# Output of a DFT surrogate for real and hypothetical materials

ML-r2SCAN+U run on Co2InAlO6 (P212121) finished: shear modulus G = 117 GPa
ML-r²SCAN run on orthorhombic hafnium neodymium nitride (HfNd₂N) (C222₁, no. 20) finished: formation energy from the elements = -0.82 eV per atom
ML-r²SCAN run on cubic tantalum manganese zinc carbide (Ta₃MnZn₂C) (Fd3̄m, no. 227) finished: plasma frequency = 1.85 eV
ML-HSE06+SOC run on Al₀.₈₁₂₅Ga₀.₁₈₇₅As₀.₉₃₇₅Sb₀.₀₆₂₅–In₀.₀₆₂₅Al₀.₃₁₂₅Ga₀.₆₂₅P heterointerface on GaAs(001) (remark: this method failed a lab check) finished: band offset CBM(In₀.₀₆₂₅Al₀.₃₁₂₅Ga₀.₆₂₅P) − CBM(Al₀.₈₁₂₅Ga₀.₁₈₇₅As₀.₉₃₇₅Sb₀.₀₆₂₅) = -0.17 eV
ML-r²SCAN run on orthorhombic scandium titanium tungsten nitride (Sc₃Ti₁₂W₄N₁₈) (Immm, no. 71) finished: predicted band gap = 0.00 eV
ML-HSE06 run on monoclinic Ba₄Sr₄BiRu₃O₁₂ (C2/m, no. 12) finished: predicted band gap = 0.38 eV
ML-r2SCAN with HSE06 band edges run on orthorhombic ordered Mg₀.₂₅Zn₀.₇₅O (Pmn2₁, no. 31), Se-for-O substitution (remark: further charges may be stable) finished: (+1/0) CTL above the VBM = 0.64 eV
ML-r²SCAN run on amorphous GeLaAlOx (Ge:La:Al = 61:20:19) (remark: a learned potential made the glass) finished: per-atom formation energy = -2.60 eV per atom
ML-r2SCAN+rVV10 with HSE06 band edges run on zinc(0001) in contact with zinc tungstate (010) (wolframite structure) finished: n-type SBH = 0.51 eV
ML-r2SCAN+rVV10 run on amorphous Ta75Zr19Ti3Al3 oxide (remark: a learned potential made the glass) finished: mass density = 7.07 g/cm3
ML-r2SCAN+U run on CsGeO2 (R-3m) finished: predicted band gap = 2.89 eV
ML-r2SCAN+rVV10 run on Ge4H8N2OS (P21/c) finished: formation energy from the elements = -0.37 eV per atom